Compound & Space group & Method & Stiffness coefficient c33 [GPa] \\
\hline
La3YMgSb3Te4 & P-4m2 & ML-r2SCAN+rVV10 & 89 \\